Fm-3m NaCl(110) on F-43m AlAs(110) by ML-r2SCAN+rVV10 with HSE06 band edges => valence band lineup (NaCl measured from AlAs) -4.1 eV
R3m InSe(0001) on Fmmm Rb2P3(111) by ML-r2SCAN+rVV10 with HSE06 band edges => valence band lineup (InSe measured from Rb2P3) -1.3 eV
cubic SrN2O6 (110) with a tetragonal ZrO2 (100) overlayer by ML-r2SCAN+rVV10 with HSE06 band edges => valence band lineup (ZrO2 measured from SrN2O6) 1.4 eV
I-42d CuBSe2(101) on I4/mmm Bi2O2Se(103), fit 2 by ML-r2SCAN+rVV10 with HSE06 band edges => valence band lineup (CuBSe2 measured from Bi2O2Se) 0.8 eV
orthorhombic Si2N2O (100) with a NaCl-type LuN (100) overlayer by ML-r2SCAN+rVV10 with HSE06 band edges => valence band lineup (LuN measured from Si2N2O) 3.0 eV
tetragonal SnO2 (110) with a tetragonal AgInS2 (110) overlayer by ML-r2SCAN+rVV10 with HSE06 band edges => valence band lineup (AgInS2 measured from SnO2) 2.3 eV
trigonal CaMg2As2 (0001) with a cubic In2O3 (100) overlayer by ML-r2SCAN+rVV10 with HSE06 band edges => valence band lineup (In2O3 measured from CaMg2As2) -2.8 eV
monoclinic Ga2Se3 (010) with a cubic KCl (100) overlayer by ML-r2SCAN+rVV10 with HSE06 band edges => valence band lineup (KCl measured from Ga2Se3) -2.7 eV